Rough figures, taken from calculations and perturbed at random

Within approximate HSE06, one As atom in place of a host Si atom and O at a site normally held by C side by side in 4H-SiC is found to have a neutral binding energy of 2.28 eV.

Within approximate HSE06, the nearest-neighbour configuration of one F atom in place of a host O atom and a single Y atom replacing Hf in monoclinic HfO2 (space group P21/c) is found to have a binding energy with pair and constituents neutral of 5.9 eV.

The C_Ga-Mn_Ga complex in wurtzite GaN was studied in approximate HSE06, where its +1/0 level, VBM-referenced equals 1.4 eV.

One Na atom in an interstitial position next to one Al atom in place of a host Si atom in alpha-quartz SiO2 (space group P3221) was studied in approximate HSE06 (remark: the host may rearrange around Al_Si–Na_i(-2); some electrons of Al_Si–Na_i(-2) may be the host's own; the host may rearrange around Na_i(-1)), where its complex binding energy for total charge -2 equals -0.01 eV.